Machine-learning estimates, not calculations

Within estimated HSE06, the Fe-on-Al substitution next to the Ga-on-Al substitution in α-Al2O3 is found to have a charge-neutral pair binding energy of 0 eV.

S atom at an interstitial site carrying total charge 0 in YOF (rhombohedral) was studied in surrogate r2SCAN, where its activation energy for migration equals 1.05 eV.

Within surrogate HSE06, substitutional Sc on the Zr site as a nearest neighbour of Fe occupying one Zr site in monoclinic ZrO2 (remark: shallow levels aren't counted) is found to have a ε(+1/0) referenced to the valence band edge of 0.63 eV.

The nearest-neighbour pair of interstitial N and a single Mg atom replacing Zn in InGaZnO4 in P2/m (an ordered alloy) was studied in surrogate HSE06, where its binding energy (positive if they attract) (Mg_Zn(0) + N_i(-1) → Mg_Zn–N_i(-1)) equals 0.29 eV.